Estimates, from a fitted model

For each compound: ML-estimated bulk modulus B [GPa]; ML-estimated thermal conductivity [W/mK]; ML-estimated highest Γ-point phonon frequency [wavenumbers]; ML-estimated volume per atom [Å³]
Sr-Ce-Pb compound Sr3CePb is 23.2 0.64 130 42
DyO4Ti is 193 2.51 790 11.8
Zr-Ta-Fe compound Zr3TaFe8 is 168 12.8 340 14.4
ZrAg2S3 is 55 0.500 350 21
Fe1.05Te0.97S0.03 is 34.1 2.78 260 21
Ti-Ga compound TiGa2 is 108 27.4 280 15.8
BaTa2O6 is 133 2.54 900 13.7
LiNb4P12 (lithium niobium phosphide) is 131 6.7 520 15.9